Machine-learning estimates, not calculations

o-HfO2 [Pca21], Y replacing a Hf atom beside P at an O site / surrogate HSE06 (remark: shallow levels aren't counted) / location of ε(+4/+2) above the valence band edge 2.19 eV